Machine-learning estimates, not calculations

Zr$_5$Te$_6$(10$\bar{1}$0)/Ir$_3$Si$_4$(100) interface by ML-r2SCAN+rVV10 => W$_{sep}$ 1.81 J m-2